Estimates from a network trained on simulations for possibly hypothetical materials.

With ML-DFT-HSE06, we obtain for Rb3Sb2Br9 (space group P-3c1, #165) a predicted band gap of 2.42 eV.